Surrogate-model predictions

## I4/mmm TaNi2(110) on Cmmm Ta5B6(010)
ML-r2SCAN+rVV10 results
work of separation: 6.12 J/m2

## tetragonal TiAl(001)/cubic Pt(110) interface
ML-r2SCAN+rVV10 results
work of separation: 6.5 J/m2